Calculated results with some random noise added

approximate HSE06 run on baddeleyite-type HfO2, silicon–vacancy defect pair (Si_Hf–v_Hf) (remark: the host may rearrange around Si_Hf–v_Hf(0); Si_Hf–v_Hf can rearrange into a lower defect; the host may rearrange around v_Hf(0)) finished: binding energy (positive if they attract) (between neutral defects) = 1.18 eV